Surrogate-model predictions

Cl at an O site next to a K atom at an interstitial site in monoclinic ZrO2 in P21/c was studied in surrogate HSE06, where its Fermi-level-dependent binding energy at mid-gap equals 0.01 eV.

Bi at a site normally held by Si directly beside interstitial Fe in silicon was studied in estimated HSE06, where its binding energy (positive if they attract) (Bi_Si(+1) + Fe_i(+1) → Bi_Si–Fe_i(+2)) equals -0.37 eV.

The H interstitial paired with Ti occupying one In site at nearest-neighbour distance in zinc-blende InP was studied in ML-predicted HSE06, where its binding energy (positive if they attract) (Ti_In(0) + H_i(+1) → Ti_In–H_i(+1)) equals 0.29 eV.

Within estimated HSE06, the B_Ga-O_i complex in wurtzite GaN is found to have a binding energy with the Fermi level at the valence band's top of 1.29 eV.

Within estimated HSE06, C on O's site next to interstitial Na in quartz-type GeO2 is found to have a binding energy with pair and constituents neutral of 2.29 eV.

An interstitial Fe atom adjacent to Fe at a site normally held by B in bulk hexagonal BN was studied in ML-HSE06, where its binding energy (positive if they attract) (Fermi level at the valence band's top) equals 0.44 eV.

Within ML-HSE06, a single N atom replacing O with N on the O sublattice as its nearest neighbour in monoclinic HfO2 is found to have a pair binding energy for a Fermi level at the conduction band's bottom of -0.29 eV.

Within ML-estimated HSE06, Si on the O site beside a Ga atom occupying a Zn site in wurtzite ZnO is found to have a neutral-state association energy of 0.24 eV.

Within ML-predicted HSE06, a complex of an Y_Hf substitution and an extra, interstitial Co atom in HfZrO4 in Pc (an ordered alloy) is found to have a binding energy (positive if they attract) (Y_Hf(-1) + Co_i(+4) → Y_Hf–Co_i(+3)) of 0.85 eV.

An extra S atom between lattice sites and an empty Mo lattice site on neighbouring sites in 2H-MoS2 in P63/mmc was studied in surrogate HSE06, where its binding energy (attraction positive) for v_Mo(-1) + S_i(+1) → v_Mo–S_i(0) equals 3.15 eV.

The Ca_Ga-Sr_Ga pair in zinc-blende GaAs was studied in ML-estimated HSE06, where its charge-neutral pair binding energy equals 0.39 eV.

Within estimated HSE06, the As_N-Sc_Al complex in wurtzite AlN is found to have an equilibrium binding energy at mid-gap of -0.05 eV.

Within surrogate HSE06, Ti on Ga's site next to interstitial K in InGaZnO4 in P2/m (an ordered alloy) is found to have a binding energy (positive if they attract) (Fermi level at the valence band's top) of -0.26 eV.